compound & space group & case & theory & surface energy [J/m²] \\
\hline
BeP2Se3 & P-4m2 & (116) surface & ML-DFT (r2SCAN) & 0.27 \\
bismuth antimonide & R3m & (0001) surface & ML-rev-vdW-DF2 & 0.34 \\
ZnGaAsS & R3m & (11-20) surface & ML-DFT (r2SCAN) & 0.59 \\
AlSb2Te & P4/mmm & (113) surface & ML-r2SCAN+rVV10 & 0.39 \\
thallium chromium oxide (Tl6CrO12) & R-3 & (01-12) surface & ML-DFT (r2SCAN) & 0.57 \\
intermetallic MgAuNi4 & F-43m & (111) surface & ML-DFT (r2SCAN) & 1.76 \\
CaLaZnTaO6 & Cm & (001) surface & ML-DFT (r2SCAN) & 1.17 \\
barium selenide & Fm-3m & (100) surface & ML-r2SCAN+rVV10 & 0.43 \\
copper tantalum molybdenum oxide (CuTa16Mo7O48) & P1 & (11-1) surface & ML-r2SCAN+U & 1.27 \\
BCo4Ge2 & I4/mcm & (102) surface & ML-DFT (r2SCAN) & 1.44 \\
yttrium selenide (Y3Se4) & Pm-3m & (100) surface & ML-r2SCAN+rVV10 & 0.60 \\
intermetallic Y2GaPd9 & Pm-3m & (211) surface & ML-DFT (r2SCAN) & 1.57 \\
magnesium scandium sulfide (MgSc5S6) & C2/m & (010) surface & ML-DFT (PBEsol) & 0.87 \\
CuIn2Te4 & I-4 & (102) surface & ML-r2SCAN+rVV10 & 0.44 \\
Ca3Ga3Sn2NbO14 & P321 & (11-21) surface & ML-DFT (r2SCAN) & 1.13 \\
lutetium tungsten oxide (Lu2WO6) & Pbcn & (010) surface & ML-DFT (r2SCAN) & 1.12 \\